# Neural-network predictions for real and hypothetical materials

According to ML-r2SCAN with hybrid band edges, an Al0.8Dy0.2O1.5 gate dielectric on WSe2 monolayer (remark: a learned potential made the glass; this method failed a lab check; 4f levels left out) has a conduction band discontinuity (barrier for electrons) of 1.72 eV.